Surrogate-model predictions

monoclinic ZrO2, nearest-neighbor pair of a Fe atom at an interstitial site and Hf substituting for Zr by ML-predicted HSE06 => fixed-charge binding energy for Hf_Zr(0) + Fe_i(+1) → Hf_Zr–Fe_i(+1) -0.01 eV
germanium, Mn_i defect immediately neighbouring interstitial Mn by ML-estimated HSE06 => equilibrium binding energy at the conduction band's bottom 0.99 eV
Hf0.5Zr0.5O2 in hafnia's polar orthorhombic form, with Hf and Zr in alternate (001) planes, P_O-O_i complex by ML-HSE06 => binding energy of the pair in charge state -3 0.3 eV
monoclinic HfO2, Se on O's site next to interstitial H by ML-HSE06 => defect-pair binding energy for Se_O(0) + H_i(-1) → Se_O–H_i(-1) 0.37 eV
bulk 2H-WS2, complex of one As atom in place of a host S atom and one Ni atom in an interstitial position at nearest-neighbour separation by ML-predicted HSE06 => binding energy of the complex formed via As_S(-1) + Ni_i(0) → As_S–Ni_i(-1) 0.2 eV
rutile SnO2, first-neighbour pair formed by Ca at a site normally held by Sn and the K_Sn substitutional defect by ML-estimated HSE06 => binding energy with the Fermi level at the conduction band's bottom -1.92 eV
θ-Al2O3, Ba-on-Al substitution and an interstitial Cr atom on neighbouring sites by ML-estimated HSE06 => neutral-state association energy 4.23 eV
rutile (TiO2), As_Ti-Li_i complex by ML-estimated HSE06 => complex binding energy with E_F at the host's own trapped hole's level 0.11 eV
2H-MoS2 [P63/mmc], B_Mo substitutional defect next to Ca substituting for Mo by ML-estimated HSE06 => binding energy (positive if they attract) (Fermi level at the conduction band's bottom) -0.77 eV
4H-SiC [P63mc], As on Si's site next to Bi on Si's site by ML-HSE06 => charge-conserving binding energy for As_Si(+1) + Bi_Si(-1) → As_Si–Bi_Si(0) 0.42 eV
bixbyite In2O3, nearest-neighbor pair of Sn on the In site and Na in place of one In atom by ML-HSE06 => binding energy, neutral complex from neutral partners 2.4 eV
2H-WSe2 [P63/mmc], Ta_W substitutional defect immediately neighbouring a single Zn atom replacing W by ML-predicted HSE06 => association energy for Ta_W(-1) + Zn_W(-1) → Ta_W–Zn_W(-2) -0.25 eV
InGaZnO4 [P2/m], complex of F replacing an O atom and a Hf atom occupying a Zn site, an ordered alloy by ML-HSE06 => binding energy (positive if they attract) (F_O(+1) + Hf_Zn(+2) → F_O–Hf_Zn(+3)) -0.69 eV
wurtzite ZnO, Se_O substitution beside phosphorus replacing an oxygen atom by estimated HSE06 => binding energy (positive if they attract) (P_O(+1) + Se_O(+1) → P_O–Se_O(+2)) 1.03 eV
antiferrodistortive SrTiO3, Ni in place of one Ti atom next to the Ti vacancy by surrogate HSE06 => binding energy (Fermi level at mid-gap) -0.36 eV
C [Fd-3m], nearest-neighbor pair of an extra, interstitial O atom and a N_C substitution by ML-predicted HSE06 => charge-conserving binding energy for N_C(+1) + O_i(0) → N_C–O_i(+1) 1.26 eV
silicon, F_i-H_i complex by ML-estimated HSE06 => binding energy (positive if they attract) (F_i(+1) + H_i(-1) → F_i–H_i(0)) 1.57 eV
β-Ga2O3 [C2/m], Na-on-Ga substitution directly beside Ge occupying one Ga site by ML-HSE06 => charge-neutral pair binding energy 3.69 eV
bulk hexagonal BN, Nb replacing a B atom beside B replacing a N atom by ML-HSE06 => energy released by the reaction B_N(0) + Nb_B(+2) → B_N–Nb_B(+2) 1.81 eV
ZrSiO4 [I41/amd], Cd on Si's site next to interstitial vanadium (V, which isn't a vacancy) by ML-estimated HSE06 => binding energy (Cd$_\text{Si}^{-2}$ + vanadium$_\text{i}^{-1}$ -> (Cd$_\text{Si}$–vanadium$_\text{i}$)$^{-3}$, positive means attraction) -0.05 eV
quartz (SiO2) [P3221], first-neighbour pair formed by C at an interstitial site and an interstitial Na atom by surrogate HSE06 => binding energy (positive if they attract) (C_i(+2) + Na_i(+1) → C_i–Na_i(+3)) -1.62 eV
hexagonal La2O3, Si in place of one La atom beside Ca on the La site by surrogate HSE06 => fixed-charge binding energy for Ca_La(-1) + Si_La(-1) → Ca_La–Si_La(-2) 0.08 eV
fluorite CaF2, nearest-neighbor pair of a Ni_i interstitial and Mg on the Ca site by ML-estimated HSE06 => binding energy associated with Mg_Ca(0) + Ni_i(-1) → Mg_Ca–Ni_i(-1) 0.5 eV
wurtzite GaN [P63mc], interstitial Be next to interstitial Ga by ML-HSE06 => neutral-state association energy 0.7 eV
rhombohedral perovskite LaAlO3, Ag_La substitution next to Sr substituting for La by ML-estimated HSE06 => energy gain upon Ag_La(0) + Sr_La(-1) → Ag_La–Sr_La(-1) 0.27 eV
zinc-blende SiGe [F-43m], gold on the germanium site paired with interstitial nickel, an ordered alloy by estimated HSE06 => binding energy (positive if they attract) (Au_Ge(-1) + Ni_i(0) → Au_Ge–Ni_i(-1)) 0.77 eV
ZB GaAs, first-neighbour pair formed by the Nb_Ga substitutional defect and substitutional Te on the As site by ML-predicted HSE06 => stabilization energy of the pair in Nb_Ga(+1) + Te_As(+1) → Nb_Ga–Te_As(+2) -0.21 eV